# Surrogate-model predictions for possibly hypothetical materials (not simulated directly)

With ML-r2SCAN+rVV10, we obtain for amorphous P0.61Zn0.24Zr0.15Ox (remark: a learned potential made the glass) a ΔE_f of -2.51 eV atom⁻¹.

With ML-r2SCAN+rVV10, we obtain for Ta₀.₆As₀.₁₅Sb₀.₂₅ glass (remark: a learned potential made the glass) a ΔE_f of -0.07 eV atom⁻¹.

Calculations on Si₀.₄₁Zn₀.₂₅Ga₀.₂₁Hf₀.₁₃O₁.₆₅ glass with ML-r2SCAN+rVV10 (remark: a learned potential made the glass) yield a ΔE_f of -2.60 eV atom⁻¹.

Calculations on Ga₀.₁₉As₀.₀₇S₀.₇₄ glass with ML-r2SCAN+rVV10 (remark: a learned potential made the glass) yield a ΔE_f of -0.25 eV atom⁻¹.